Properties predicted by machine learning.

When amorphous Zr88Ta12 oxide is calculated with ML-r²SCAN with HSE06's shift (remark: a learned potential made the glass; this method failed a lab check), the estimated Tauc bandgap Eg is 4.94 eV.

When amorphous Zn72W16Ni12 oxide is calculated with ML-r²SCAN with HSE06's shift (remark: a learned potential made the glass; this method failed a lab check), the estimated Tauc bandgap Eg is 3.43 eV.

We ran ML-r²SCAN with HSE06's shift on non-crystalline InGeTe (atomic ratio In:Ge:Te = 31:44:25) (remark: a learned potential made the glass; this method failed a lab check) and found that its estimated Tauc bandgap Eg is 0.27 eV.

We ran ML-r²SCAN with HSE06's shift on non-crystalline Ta–La–Hf–O (19.6 at.% Ta, 9.5 at.% La, 2.5 at.% Hf and 68.4 at.% O) (remark: a learned potential made the glass; this method failed a lab check) and found that its estimated Tauc bandgap Eg is 4.92 eV.